Values estimated by a neural network for possibly hypothetical materials:

Yb2MgS4 thiospinel | ML-r2SCAN | formation energy: -1.94 eV per atom
Ba3La7Fe7Ti3O30 (P1) | ML-r²SCAN+U | formation energy: -3.00 eV per atom